Within ML-r2SCAN+U, CaEr2SrO5 (Immm) (at 300 kelvin) is found to have a median free path (heat carriers) of 8.8 nm.

C2H6MnO6S (Fddd) (at 300 K) was studied in ML-r2SCAN+U, where its median free path (heat carriers) equals 10.4 nm.

Within ML-r2SCAN+rVV10, caesium titanium bromide (Cs2TiBr6) (Fm-3m) (at 300 kelvin) is found to have a median free path (heat carriers) of 8.7 nm.

LiYV2Sn3WO11 (C2221) (at 300 kelvin) was studied in ML-r2SCAN+U, where its median free path (heat carriers) equals 25.4 nm.